compound; space group; method; Im ε_inter at ħω = 3 eV
Al₉Cu₂La₃; #71; ML-r2SCAN; 16.1
Ga₅In₃Zn₂Al₂; #127; ML-r2SCAN; 7.26
Mg3VN2; Amm2; ML-r2SCAN; 6.90
NiSc₃; #221; ML-r2SCAN; 12.8